At the ML-HSE06 level, K1 Se2 Y1 (R-3m) shows a refractive index of 2.20.

According to ML-HSE06, Sr2CrO4 (Pna21) has a refractive index of 1.89.

At the ML-r2SCANh, of the electrons alone, at long wavelengths level, Sr5Mg3PoO13 (C2) shows a refractive index of 1.92.

According to ML-r²SCAN, Cd2Si2Ge4Te3Se3 (P-4m2) has a refractive index of 3.32.

According to ML-r2SCAN, of the electrons alone, at long wavelengths, Au1 I1 Te1 (C2/m) has a refractive index of 3.62.

According to ML-r2SCAN and r2SCAN+rVV10, Ag2 Ga2 O1 Te3 (P2/m) has a refractive index of 3.02.

According to ML-HSE06, on the structure from r2SCAN+U, of the electrons alone, at long wavelengths, Al3PaO8 (Cmmm) has a refractive index of 1.97.

At the ML-HSE06 level, Bi1 O7 Tb3 (Cmcm) shows a refractive index of 2.05.

According to ML-r2SCAN and r2SCAN+rVV10, B1 Ca3 P1 S7 (Pnma) has a refractive index of 2.13.

According to ML-r²SCAN, La2DySi2OF15 (Cm) has a refractive index of 1.513.

At the ML-r²SCAN level, O14 Sb1 V1 Y6 (P42/m) shows a refractive index of 2.09.

According to ML-r2SCAN, of the electrons alone, at long wavelengths, TiPt3O8 (I4mm) has a refractive index of 3.04.

According to ML-HSE06, Y2Mg3GaO3F9 (P21/c) has a refractive index of 1.558.

According to ML-r²SCAN, RbBaHfTaO6 (Cmcm) has a refractive index of 2.06.

At the ML-HSE06 level, Cu1 Mg2 Se4 Tl1 (P-4) shows a refractive index of 2.58.

At the ML-HSE06 level, F2 Sn1 Sr3 (Cmcm) shows a refractive index of 2.87.

At the ML-r²SCAN level, NaMgCl3 (Pnma) shows a refractive index of 1.645.

At the ML-HSE06 level, InSiS (R-3m) shows a refractive index of 2.76.

At the ML-HSEsol, of the electrons alone, at long wavelengths level, P2 Sr2 Zn1 (Cmc21) shows a refractive index of 2.80.

According to ML-r²SCAN, Cs2NaV3H18 (Pna21) has a refractive index of 1.76.

According to ML-HSEsol, of the electrons alone, at long wavelengths, Be2 Rb4 Ru1 Se2 Si2 Te8 (P-1) has a refractive index of 2.38.

At the ML-r²SCAN level, Ac1 O4 P1 (I41/a) shows a refractive index of 1.79.

At the ML-HSE06 level, As1 B1 Ba3 S7 (P-1) shows a refractive index of 2.13.

At the ML-HSE06 level, Ag1 B1 Cu1 F6 (P1) shows a refractive index of 1.474.

According to ML-r2SCAN and r2SCAN+rVV10, Mo1 O4 Se2 W2 (P-6m2) has a refractive index of 3.14.

At the ML-HSE06 level, NaY(SeO4)2 (I-4) shows a refractive index of 1.77.

According to ML-HSE06, ordered AgGaSe1.5S0.5 (C2) has a refractive index of 2.58.

At the ML-r2SCANh, of the electrons alone, at long wavelengths level, Cu3 Si1 Te3 (R-3) shows a refractive index of 3.36.

At the ML-r²SCAN level, Lu2W4O15 (C2) shows a refractive index of 1.91.

At the ML-HSE06 level, Br12 Co2 F3 Mo1 Ni4 (P-1) shows a refractive index of 1.98.

According to ML-HSE06, Ag2 Ca1 Cd1 S3 Si1 (Cm) has a refractive index of 2.58.

At the ML-r²SCAN level, C2 Pb1 (Pa-3) shows a refractive index of 3.08.